Estimated by a model fitted to DFT

Compound, Symmetry, Case, Functional, Result
zinc-blende InP, F-43m, interstitial Li next to interstitial Ni, ML-predicted DFT-HSE06, binding energy for (Li(i)–Ni(i))^{+} formed from Li(i)^{+} + Ni(i)^{0} (positive = bound) 0.14 eV
zinc blende ZnS, -, As–F complex (As(S)–F(i)), ML-estimated DFT-HSE06, binding energy for EF = Ev + Eg/2 (positive = bound) -0.38 eV